Properties predicted by machine learning for materials that may not exist (not first-principles results):

[ML-r²SCAN] Si₄PbS₃F₁₂ [I4̄m2]: energy distance from the lowest conduction band to the next = 0.11 eV
[ML-r²SCAN] Ir₅Ga₂Sb [Pmna]: formation energy E_f calculated with spin–orbit coupling (SOC) = -0.16 eV per atom
[ML-r²SCAN] Gd₂Te₃O₁₂ [Pbcn]: vibrational free energy at 600 K = -52 meV per atom
[ML-r2SCAN+SOC] Te₁₄H₂₈V₂O₄ [P1̄]: spin splitting of the valence band = 0.00 meV